| Crystal | Theory | Remark | Contact angle θ [degrees] |
|---|---|---|---|
| NiAl (110)/NaCl (110) interface | ML-r2SCAN+rVV10 | this method failed a lab check | 143 |